{"formula": "In0.125Al0.875As–Al0.25Ga0.75As0.9375Sb0.0625 heterointerface, (001) orientation, at the in-plane lattice constant of GaAs0.25P0.75", "xc": "ML-HSE06 with spin–orbit coupling", "remark": "this method failed a lab check", "hole barrier from the first layer into the second layer [eV]": -0.4}
{"formula": "Si0.3125Ge0.6875–In0.6875Ga0.3125P heterointerface, (001) orientation, at the in-plane lattice constant of GaAs", "xc": "ML-HSE06 with spin–orbit coupling", "remark": "this method failed a lab check", "hole barrier from the first layer into the second layer [eV]": 0.7}
{"formula": "GaAs–GaAs0.9375Sb0.0625 heterointerface, (001) orientation, at the in-plane lattice constant of InP", "xc": "ML-HSE06 with spin–orbit coupling", "remark": "this method failed a lab check", "hole barrier from the first layer into the second layer [eV]": 0.0}
{"formula": "AlAs0.375Sb0.625–Zn0.3125Mg0.6875Se heterointerface, (001) orientation, at the in-plane lattice constant of InP", "xc": "ML-HSE06 with spin–orbit coupling", "remark": "this method failed a lab check", "hole barrier from the first layer into the second layer [eV]": 1.8}
{"formula": "Zn0.0625Cd0.9375Se/Hg0.25Cd0.5625Mg0.1875Se on InP(001)", "xc": "ML-HSE06 with spin–orbit coupling", "remark": "this method failed a lab check", "hole barrier from the first layer into the second layer [eV]": 0.0}
{"formula": "GaSb–In0.5625Al0.4375As0.5Sb0.5 heterointerface, (001) orientation, at the in-plane lattice constant of In0.75Al0.25As", "xc": "ML-HSE06 with spin–orbit coupling", "remark": "this method failed a lab check", "hole barrier from the first layer into the second layer [eV]": 0.5}
{"formula": "Cd0.9375Mg0.0625Se–GaSb heterointerface, (001) orientation, at the in-plane lattice constant of GaSb", "xc": "ML-HSE06 with spin–orbit coupling", "remark": "this method failed a lab check", "hole barrier from the first layer into the second layer [eV]": -1.5}
{"formula": "In0.125Ga0.875P–AlP heterointerface, (001) orientation, at the in-plane lattice constant of GaP", "xc": "ML-HSE06 with spin–orbit coupling", "remark": "this method failed a lab check", "hole barrier from the first layer into the second layer [eV]": 0.7}